# Approximate values from a learned model for known or invented materials

ML-DFT (r2SCAN) predicts that TmIr2Ge2 (space group I4/mmm) has a K/G of 2.19. ML-DFT (r2SCAN) predicts that Ca$_2$La$_5$YMg$_{12}$Rh$_{10}$ (space group P-1, #2) has a K/G of 2.62. ML-DFT (r2SCAN) gives Ca(PF6)F (space group P-1) a K/G of 2.00. ML-DFT (r2SCAN) gives Ca6PdCu5 (space group Cmmm) a K/G of 2.06. ML-r2SCAN+rVV10 predicts that AmTeSe$_4$ (space group C2/m, #12) has a K/G of 2.18. ML-r2SCAN+rVV10 gives Pr$_2$YScSb$_4$ (space group P2/m, #10) a K/G of 1.71. ML-r2SCAN+rVV10 gives Sr$_2$SnPo$_3$ (space group C2/c, #15) a K/G of 1.78. ML-r2SCAN+U predicts that LaMo$_3$Mn$_8$O$_{20}$ (space group Pm, #6) has a K/G of 2.39. ML-DFT (r2SCAN) gives NiHfSi$_2$ (space group Pmc2$_1$, #26) a K/G of 1.82. ML-r2SCAN+rVV10 predicts that LaSe3 (space group Pc) has a K/G of 2.19. ML-r2SCAN+rVV10 gives Bi$_5$Al$_3$Br$_{12}$ (space group R-3c, #167) a K/G of 3.30. ML-r2SCAN+rVV10 predicts that LaAuAsTe (space group R3m, #160) has a K/G of 4.51. ML-DFT (r2SCAN) predicts that CaZnPd$_6$ (space group P4/mmm, #123) has a K/G of 3.95. ML-DFT (r2SCAN) gives TaRe2Rh6 (space group R32) a K/G of 1.98. ML-DFT (r2SCAN) gives YBiO3 (space group Pnma) a K/G of 2.17. ML-r2SCAN+U predicts that CaMnO$_2$ (space group Pmmn, #59) has a K/G of 1.89. ML-DFT (r2SCAN) gives VWCr$_{14}$ (space group Cmmm, #65) a K/G of 1.051. ML-DFT (r2SCAN) gives Zr6Pd2RuPt3 (space group P3m1) a K/G of 3.65. ML-DFT (r2SCAN) predicts that Ca3Ni2Zn2As4 (space group P-3m1) has a K/G of 1.79. ML-DFT (r2SCAN) predicts that Sc$_2$Nb$_5$Al (space group Amm2, #38) has a K/G of 3.31. ML-DFT (r2SCAN) predicts that Zr$_2$Au$_2$SbAs (space group P3m1, #156) has a K/G of 3.37. ML-r2SCAN+rVV10 gives K3IrCl6 (space group P21/c) a K/G of 2.34. ML-DFT (r2SCAN) predicts that Sm$_2$In$_3$Ge$_4$ (space group Cmce, #64) has a K/G of 2.09. ML-DFT (r2SCAN) predicts that CaCo$_2$SnO$_6$ (space group Amm2, #38) has a K/G of 1.82. ML-DFT (r2SCAN) gives K$_2$OsCdH$_6$ (space group P-3m1, #164) a K/G of 1.99. ML-DFT (r2SCAN) gives Pd$_3$ZrAs$_4$ (space group Cmmm, #65) a K/G of 3.62. ML-DFT (r2SCAN) gives Pt$_8$Si (space group I4/mmm, #139) a K/G of 4.91. ML-DFT (r2SCAN) gives CaMgO$_2$ (calcium magnesium oxide) (space group Pnma, #62) a K/G of 1.64. ML-DFT (r2SCAN) predicts that SrNi$_4$C$_8$ (space group I4/mmm, #139) has a K/G of 2.36. ML-DFT (r2SCAN) gives La2Y7Nb2In4Fe2 (space group Pmc21) a K/G of 1.88. ML-DFT (r2SCAN) gives La$_2$Ge$_4$Bi (space group C2/m, #12) a K/G of 2.17. ML-DFT (r2SCAN) predicts that NbPdFeO$_6$ (space group Pm, #6) has a K/G of 2.39.